ML-r²SCAN+rVV10 with HSE06 band edges predicts that an Y2C3(100)/TeO2(101) stack (remark: this method failed a lab check) has an n-type barrier height of 1.14 eV.
ML-DFT-HSE06 gives the H interstitial (H_i) in HfHg2I2Cl4 [P2_1/m] (remark: further charges may be stable) a trap level E_t − E_v (1+/0) of 1.65 eV.
ML-r²SCAN with HSE06 band edges predicts that an O self-interstitial (O_i) in orthorhombic indium(III) molybdate (in the growth that favours it most) (remark: further charges may be stable) has a formation energy ΔE_f with the Fermi level at the center of the bandgap of 2.45 eV.
ML-r²SCAN+rVV10 predicts that amorphous Ge11In89 (remark: a learned potential made the glass) has a formation energy per atom (E_form) of 0.03 eV per atom.